ML estimates for materials that may not exist (not calculations)

hexagonal MoS2(0001) covered by hexagonal La(0001), lattice match 2 | ML-r2SCAN+rVV10 | interface dipole Δ -1.44 eV
orthorhombic Sr3GeO(100) covered by cubic GaN(100) | ML-r2SCAN+rVV10 | interface dipole Δ 3.42 eV
P-4m2 AlGaAs2(100) [zincblende (110)] on Pnma YCuS2(101) | ML-r2SCAN+rVV10 | interface dipole Δ 0.42 eV
monoclinic BiVO4(010) covered by monoclinic Nb2O5(100), lattice match 3 | ML-r2SCAN+rVV10 | interface dipole Δ 0.38 eV
tetragonal Ga2AsP(100) [zincblende (110)] covered by loellingite FeAs2(101) | ML-r2SCAN+rVV10 | interface dipole Δ -0.03 eV
cubic Si(110) covered by C15 NdPt2(100), lattice match 4 | ML-r2SCAN+rVV10 | interface dipole Δ -1.20 eV
rock-salt NaI(100) covered by orthorhombic Ag3Sn(100), lattice match 2 | ML-r2SCAN+rVV10 | interface dipole Δ 0.60 eV
tetragonal CuGaTe2(110) covered by WC-type MoP(10-10) | ML-r2SCAN+rVV10 | interface dipole Δ 1.01 eV
Ruddlesden-Popper Ba2ZrS4(001) covered by tetragonal Ca4Sb2O(001) | ML-r2SCAN+rVV10 | interface dipole Δ 0.70 eV
cubic AlAs(100) covered by C49 ZrSi2(010), lattice match 2 | ML-r2SCAN+rVV10 | interface dipole Δ -1.59 eV
wurtz-stannite Cu2HgSiS4(110) covered by cubic TiIr3(110) | ML-r2SCAN+rVV10 | interface dipole Δ -0.08 eV
orthorhombic perovskite NaMgF3(101) covered by cubic Pd3Sn(110) | ML-r2SCAN+rVV10 | interface dipole Δ 0.42 eV
rhombohedral Sr2NI(0001) covered by trigonal Pr2O2Se(0001) | ML-r2SCAN+rVV10 | interface dipole Δ 0.27 eV
Pnma CaH2(001) on R-3m KSmS2(10-14) | ML-r2SCAN+rVV10 | interface dipole Δ -0.28 eV
α-Mg3Sb2(0001) covered by tetragonal TaMoN(001) | ML-r2SCAN+rVV10 | interface dipole Δ -0.14 eV
kesterite Cu2ZnSnS4(001) covered by tetragonal V5Si3(101) | ML-r2SCAN+rVV10 | interface dipole Δ -0.76 eV
P21/m ZrS3(001) on Pbam Ca2SnO4(010), fit 2 | ML-r2SCAN+rVV10 | interface dipole Δ 0.03 eV
Pnma Ni3B(010) on R-3m BaTiF6(11-20) | ML-r2SCAN+rVV10 | interface dipole Δ 0.01 eV
tetragonal CuGaS2(110) covered by fcc Pt(100) | ML-r2SCAN+rVV10 | interface dipole Δ 0.92 eV
orthorhombic AlGaN2(010) [wurtzite (10-10)] covered by orthorhombic PbO(100), lattice match 4 | ML-r2SCAN+rVV10 | interface dipole Δ -1.03 eV
hexagonal MoTe2(0001) covered by tetragonal GeO2(100) | ML-r2SCAN+rVV10 | interface dipole Δ 0.79 eV
rhombohedral KTbS2(10-14) covered by monoclinic MoO2(10-1) | ML-r2SCAN+rVV10 | interface dipole Δ 0.81 eV
trigonal SiO2(10-10) covered by monoclinic XeF4(10-2) | ML-r2SCAN+rVV10 | interface dipole Δ -0.13 eV
Fm-3m Rb2TeCl6(110) on R-3m CuGaO2(11-20) | ML-r2SCAN+rVV10 | interface dipole Δ -0.37 eV
orthorhombic AlInN2(010) [wurtzite (10-10)] covered by monoclinic V2O5(001) | ML-r2SCAN+rVV10 | interface dipole Δ 1.95 eV
cubic CdTe(110) covered by tetragonal Zn3P2(100) | ML-r2SCAN+rVV10 | interface dipole Δ 0.34 eV
cubic SiGe(110) covered by hexagonal YCu5(10-10) | ML-r2SCAN+rVV10 | interface dipole Δ -1.23 eV
Pnma MoGe2(100) on Fm-3m K2Te(111) | ML-r2SCAN+rVV10 | interface dipole Δ 2.32 eV
Pnma YCuS2(100) on I-42d CuInSe2(110) | ML-r2SCAN+rVV10 | interface dipole Δ -0.08 eV
tetragonal HfO2(001) covered by tetragonal ZrH2(112) | ML-r2SCAN+rVV10 | interface dipole Δ -1.04 eV
Pnma NdRhO3(001) on R-3c Al2O3(01-12) | ML-r2SCAN+rVV10 | interface dipole Δ -0.76 eV
cubic SrO(100) covered by tetragonal KN3(001) | ML-r2SCAN+rVV10 | interface dipole Δ 0.49 eV